Rough figures, taken from calculations and perturbed at random.

The approximate hybrid DFT (HSE06) number for the conduction band offset of In0.25Ga0.75As with respect to GaAs of the In0.25Ga0.75As-on-GaAs(001) heterointerface is about -0.20 eV.
The short answer is that the approximate hybrid DFT (HSE06) metastable transition level (5−/4−) below Ec for a pair made of a hafnium vacancy and a phosphorus atom occupying a silicon lattice site in zircon-type hafnium silicate (remark: P_Si–v_Hf(-5) may not be converged; P_Si–v_Hf can rearrange into a lower defect) is about 1.96 eV.
For V_O-mediated Cl_O diffusion in rhombohedral lanthanum aluminate (3+ charge state) (remark: The guest and the vacancy have formal charges of one sign, so they may repel, and be kept together only by the definition), the peak energy of the highest guest-atom jump at the approximate DFT (r2SCAN) level of theory is 0.76 eV.
If you need the association energy for (N_O–Zn_Cu)[0] from N_O[1−] + Zn_Cu[1+] (positive means attraction) for N on O's site next to Zn on Cu's site in Cu2O (Pn-3m), approximate DFT (r2SCAN) gives about 0.74 eV.
The approximate r2SCAN+rVV10 with HSE06 band edges prediction for the conduction band offset of PbZrO3 with respect to LaOF of the Pbam PbZrO3 (001)/P4/nmm LaOF (100) interface is -1.56 eV.
Applied to Fe_i diffusion in diamond-cubic silicon (1+ charge state, unpaired electrons: 3) (remark: The lowest form's or the saddle's largest moves, in the smaller cell and then in HSE06, add up to over 0.8 Å, so HSE06's value is less sure), approximate DFT (r2SCAN) gives the migration barrier for 3D percolation as about 0.29 eV.
Q: What is the approximate hybrid DFT (HSE06) conduction band offset of In0.5Ga0.5As with respect to InP for the In0.5Ga0.5As-on-InP(001) heterointerface? A: about -0.44 eV.
Within the approximate hybrid DFT (HSE06) approximation, the association energy for EF = Ev + Eg/2 (positive means attraction) for a pair made of a lithium interstitial defect and a nitrogen atom occupying an arsenic lattice site in zinc-blende gallium arsenide takes the value 0.0 eV.
We consider substitutional N on the Sb site at the InAs/GaSb(001) interface (1.33·10¹⁴ at./cm²), for which the approximate hybrid DFT (HSE06) E(solute at interface) − E(solute in bulk GaSb) is about -0.19 eV.
Result for O in an interfacial interstitial site of the Si-on-Si0.75Ge0.25(001) heterostructure (0.83·10¹⁴ at./cm²) (remark: the alloy is an ordered stand-in; a nearly equal site gives another shift), approximate DFT (r2SCAN) level, solute segregation energy ΔE_seg referenced to a bulk-like site in Si: about -0.06 eV.
For the migration barrier in the (0 0 1) plane of La_i diffusion in rhombohedral lithium tantalate (3+ charge state), approximate hybrid DFT (HSE06) yields about 5.3 eV.
Approximate DFT (r2SCAN) puts the acceptor ionization energy (1−/0) for a pair made of a silicon atom occupying a germanium lattice site and a nitrogen atom occupying an oxygen lattice site in α-quartz germanium dioxide (P3121) at 2.96 eV.
Within approximate DFT (r2SCAN), the band offset shift (Si − Si0.75Ge0.25) for Pb in place of Ge or Si at the interface of Si on Si0.75Ge0.25(001) (1.66×10¹⁴ per cm²) (remark: the alloy is an ordered stand-in) comes to about 0.0 eV.
